Estimates, from a fitted model

For each compound: ML-estimated C_12 [GPa]; ML-estimated linear expansion coefficient [10⁻⁶/K]; ML-estimated T_m [K]; ML-estimated total thermal conductivity [W m⁻¹ K⁻¹]; ML-estimated average atomic volume [Å³ per atom]
BaH2S2, 16.6 18 825 2.27 21.5
F2, 3.57 44 78.0 2.33 15.15
CrFeIr, 141 10 1820 18.5 12.85
Cs2SeBr6, 10.0 43 899 0.498 34.1
KAlSe2, 15.5 25 1118 1.59 28.3
SrP19Ni5Cu3, 54 10 1205 4.61 15.55
ScTa6V3Sn3, 114 8 1903 4.09 17.94
Mn0.98Au0.02, 61 22 1471 5.6 12.58